Estimated by a model fitted to DFT

Compound, Method, Remark, Work of separation [J/m²]
film of HfSi₂(010) on Sr₃BiN(110), estimated r2SCAN+rVV10, this method failed a lab check: work of separation, 1.38
P6422 TaSi2(0001) on Pnma SnSe(100), estimated r2SCAN+rVV10, this method failed a lab check: work of separation, 1.11
Pm-3m Ni3Si(111) on I4/mcm Fe2B(211), estimated r2SCAN+rVV10, -, 4.39
film of t-HfO₂(100) on monoclinic HfZrO₄(001) [ferroelectric hafnia (100)], estimated r2SCAN+rVV10, -, 2.2
film of Ir₃Si(101) on MoC(101̄0), estimated r2SCAN+rVV10, -, 4.32
film of Ir₂Si(001) on TaTe₂(201̄), estimated r2SCAN+rVV10, -, 1.06
film of Cs₂PtCl₆(100) on Cd₂GeAs₄(001), estimated r2SCAN+rVV10, -, 0.18
Pnnm PtGe2(101) on Fm-3m NdSb(100), estimated r2SCAN+rVV10, -, 1.68
film of Pt₂Ge₃(100) on La₂O₂Te(101), estimated r2SCAN+rVV10, this method failed a lab check: work of separation, 1.15
P-3m1 Ta2C(01-11) on Fm-3m NdSe(100), estimated r2SCAN+rVV10, -, 1.9
film of ScS(100) on RhSi(100), estimated r2SCAN+rVV10, -, 1.7
film of TiRu(100) on TbHg(110), estimated r2SCAN+rVV10, -, 3.41
R-3m TlBiS2(10-14) on Fm-3m NaBr(100), estimated r2SCAN+rVV10, -, 0.51
film of ZrSi(001) on Mo(111), estimated r2SCAN+rVV10, -, 3.45
film of YbPd(110) on BaBr₂(100), estimated r2SCAN+rVV10, this method failed a lab check: work of separation, 0.72
film of RbLaO₂(0001) on hexagonal GaN(0001)A, estimated r2SCAN+rVV10, -, 0.65